Surrogate-model predictions for materials that may not exist:

the HfSiS–ML MoSSe (S side down) interface was studied in ML-r2SCAN+rVV10, where its energy per unit area to separate the interface into unrelaxed slabs equals 0.30 J/m2.
Within ML-r2SCAN+rVV10, the TaSe2–ML InSe interface is found to have an energy per unit area to separate the interface into unrelaxed slabs of 0.24 J/m2.
the Pb(100)–ML WSi2N4 interface was studied in ML-r2SCAN+rVV10, where its energy per unit area to separate the interface into unrelaxed slabs equals 0.28 J/m2.
Within ML-r2SCAN+rVV10, the Bi(0001)–ML arsenene interface is found to have an energy per unit area to separate the interface into unrelaxed slabs of 0.30 J/m2.
Within ML-r2SCAN+rVV10, the Ni(110)–ML WSSe (Se side down) interface is found to have an energy per unit area to separate the interface into unrelaxed slabs of 1.23 J/m2.
Within ML-r2SCAN+rVV10, the Tl(0001)–ML PtSe2 interface is found to have an energy per unit area to separate the interface into unrelaxed slabs of 0.59 J/m2.
monolayer MoSi2N4 on NiAl(110) was studied in ML-r2SCAN+rVV10, where its energy per unit area to separate the interface into unrelaxed slabs equals 0.33 J/m2.
Within ML-r2SCAN+rVV10, monolayer BiOCl on Cd(10-10) is found to have an energy per unit area to separate the interface into unrelaxed slabs of 0.27 J/m2.
Within ML-r2SCAN+rVV10, the Au(100)–ML MoTe2 interface is found to have an energy per unit area to separate the interface into unrelaxed slabs of 0.86 J/m2.
Within ML-r2SCAN+rVV10, the RuO2(110)–ML SnO interface is found to have an energy per unit area to separate the interface into unrelaxed slabs of 1.58 J/m2.
Within ML-r2SCAN+rVV10, monolayer MoSi2N4 on HfTe2 is found to have an energy per unit area to separate the interface into unrelaxed slabs of 0.27 J/m2.
Within ML-r2SCAN+rVV10, monolayer PtS2 on ZrSiS is found to have an energy per unit area to separate the interface into unrelaxed slabs of 0.28 J/m2.
the Y(0001)–ML ZrS3 interface was studied in ML-r2SCAN+rVV10, where its energy per unit area to separate the interface into unrelaxed slabs equals 5.94 J/m2.
Within ML-r2SCAN+rVV10, the IrTe2–ML BiOBr interface is found to have an energy per unit area to separate the interface into unrelaxed slabs of 0.23 J/m2.
Within ML-r2SCAN+rVV10, monolayer PdSe2 on In(001) is found to have an energy per unit area to separate the interface into unrelaxed slabs of 0.68 J/m2.
the Ru(10-11)–ML MoSSe (S side down) interface was studied in ML-r2SCAN+rVV10, where its energy per unit area to separate the interface into unrelaxed slabs equals 1.85 J/m2.